| Formula | Symmetry | Method | Result |
|---|---|---|---|
| Ga4SiO8 | C2/m | ML-DFT (r2SCAN) | effective mass of a hole (m*h) 4.6 m_0 |
| ordered In0.25Ga0.75P | P-43m | ML-HSE06 with spin-orbit coupling where it matters, averaged at 300 K, over all directions | average hole effective mass (HSE06) 0.46 m_0 |
| C5H13Cl3N2Hg | Pm | ML-r2SCAN+rVV10 | effective mass of a hole (m*h) 2.95 m_0 |
| C2H4K2Br8O2 | P21/c | ML-r2SCAN+rVV10 | effective mass of a hole (m*h) 4.0 m_0 |